ML-DFT-HSE06 gives Rb2MnTeO6 (P-3m1) a high-frequency dielectric constant ε∞ of 3.33. ML-DFT-r2SCAN gives Mo and Hf on each other's sites in HfTaMo2 (P4/mmm) (charge: 0) an antisite pair formation energy (nearby sites) of 0.13 eV. ML-DFT-HSE06 gives Tl2SrNpS4 (I41/acd) an estimated VBM–CBM gap of 1.74 eV. ML-DFT-r2SCAN predicts that the (0001) surface of FeB6 (R-3m) has an E_surf of 2.03 J/m^2. ML-r2SCAN with HSE06 band edges gives Ce on Mg's site in Mg2SiO4 (Imma) (in the growth that favours it most) (remark: further charges may be stable) a formation energy (EF = Eg/2) of 2.16 eV. ML-DFT-r2SCAN gives Sn on amorphous ZrO2 with 4.5 O/nm² between them (remark: a learned potential made the glass) a work per unit area to separate the interface without relaxation of 2.53 J/m^2. ML-DFT-r2SCAN predicts that chalcopyrite CdSiSb2 (temperature: 300) has an isotopically pure average lattice thermal conductivity at 300 K (r2SCAN, BTE) of 6.3 W m-1 K-1. ML-r2SCAN+rVV10 with HSE06 band edges gives Pb(001) deposited on Al-terminated LiAlO2(101) an electron barrier height of 2.97 eV. ML-r2SCAN+U predicts that SPTe5 (P212121) has an effective mass of a hole (m*h) of 1.25 mₑ. ML-r2SCAN+rVV10 predicts that a-Hf15Sr12.8Zr6.4Si3.4O62.4 (remark: a learned potential made the glass) has a Young's modulus (Y) of 93 GPa. ML-DD-RSH-CAM gives a La-on-Hf antisite defect in La4HfO8 (C2/m) (remark: further charges may be stable) an acceptor level (0/1-) above Ev of 1.99 eV. ML-r2SCAN+rVV10 with HSE06 band edges gives F-43m InAs(110) on I-42d ZnSnAs2(101), fit 3 a VBO (film relative to the substrate) of -0.22 eV. ML-DFT-r2SCAN predicts that ThAgSn2 (I4/mmm) has a ΔEf of -0.42 eV/atom. an ML model of the study of adsorption in HSE06+D4 (starting from r2SCAN's structures) gives a (001)-oriented surface of Fe4CoPd14Au (Amm2) an adsorption energy E_ads of OH calculated using HSE06 with the D4 dispersion correction of 0.46 eV. ML-DFT-r2SCAN gives Ti2RhGa2CuAl2 (Cmce) a plasma frequency of 2.94 eV. ML-DFT-r2SCAN gives a (001)-oriented surface of Ir2Pt6PdSi3 (P-4m2) a vacuum work function of 4.93 eV. ML-DFT-r2SCAN gives Fe2Ni7B8 (P42/m) an estimated VBM–CBM gap of 0.00 eV. ML-HSE06 with spin–orbit coupling gives the GaAs1−xSbx (x = 0.3125)/InAs1−xPx (x = 0.125) interface grown on InP(001) (remark: this method failed a lab check) a VBO (first layer relative to the second layer) of 0.25 eV. ML-r2SCAN+rVV10 predicts that a-Zn18.6Sn14.8W4.6O62 (remark: a learned potential made the glass) has a Young's modulus (Y) of 102 GPa. ML-r2SCAN+rVV10 predicts that Li(110) deposited on RuO2(110) (remark: this method failed a lab check) has a work of separation (WoS) of 3.55 J/m^2. ML-r2SCAN with HSE06 band edges gives a substitutional Sn impurity at the C site in TiSi3C4 (R3m) (remark: further charges may be stable) a donor level (1+/0) above Ev of 0.82 eV. ML-DFT-r2SCAN gives crystalline HfTi on amorphous Al2O3 (remark: a learned potential made the glass) a work per unit area to separate the interface without relaxation of 4.25 J/m^2. ML-r2SCAN with HSE06 band edges predicts that GaN(0001) with a PtSn4 overlayer (remark: this method failed a lab check) has an electron barrier height of 1.03 eV. ML-r2SCAN+rVV10 with HSE06 band edges predicts that the 1L GeS/AuIn2(111) interface (remark: this method failed a lab check) has an electron barrier height of 0.87 eV. ML-DFT-r2SCAN gives BaLuHO2 (P31) a r2SCAN high-frequency relative permittivity of 4.11. ML-DFT-r2SCAN predicts that Y3CoGa5 (Fd-3m) (remark: without LO-TO splitting) has a highest Γ-point phonon frequency of 237 cm-1. ML-HSE06 on a learned potential's paths gives Cs migration by the vacancy mechanism in Cs2S3 (P42/mbc) (charge: 1, path: the easiest) a diffusion energy barrier of 0.31 eV. ML-r2SCAN with HSE06 band edges gives N on S's site in Zn3Se2S (Cc) (in the growth that favours it most) (remark: further charges may be stable) a formation energy (EF = Eg/2) of 1.52 eV. ML-r2SCAN+rVV10 gives Cs3NaSe4 (Immm) a ΔEf of -1.09 eV/atom. ML-HSE06 with spin–orbit coupling gives Al0.125Ga0.875As/AlAs0.375P0.625 on In0.8125Al0.1875P(001) (remark: this method failed a lab check) a VBO (first layer relative to the second layer) of 0.64 eV. ML-DFT-HSE06 gives a (112)-oriented surface of Sr3PbSe4 (I4/mmm) (from the bulk band edges) a VBM depth below vacuum of 4.47 eV. ML-r2SCAN+rVV10 predicts that amorphous Al65Mg24Ni5Y6 oxynitride with 15% N (remark: a learned potential made the glass) has a Young's modulus (Y) of 146 GPa.